Machine-learning estimates, not calculations

* CdTe, Sc(Cd) diffusing via V(Cd) in the -1 charge state, zinc-blende: ML-estimated r2SCAN long-range migration barrier 1.21 eV
* ZrO2, C interstitial, q = -2, tetragonal: ML-r2SCAN migration barrier 1.48 eV